{"formula": "monoclinic U₂ScNa₃Te₆", "sg": "C2/m, No. 12", "xc": "ML-r2SCAN and r2SCAN+rVV10", "ion-clamped dielectric constant": 9.2}